Surrogate-model predictions for possibly hypothetical materials.

When Pb6LaO7Cl (Cmcm) is calculated with ML-r2SCAN+rVV10, the estimated derivative of the band gap with respect to ln V is 2.35 eV. When Na2In3CoAgO8 (Cm) is calculated with ML-DFT (r2SCAN), the estimated derivative of the band gap with respect to ln V is 0.36 eV. We ran ML-DFT (r2SCAN) on BaAc4P4S (I4/m) and found that its estimated derivative of the band gap with respect to ln V is 2.25 eV. When Fr4Rb2Be3F12 (P2_1/c) is calculated with ML-DFT (r2SCAN), the estimated derivative of the band gap with respect to ln V is -5.28 eV.